* ZnCdS₂ [Pna2₁], (010)-oriented surface, from the bulk band edges: ML-HSE06 hybrid DFT IP 6.7 eV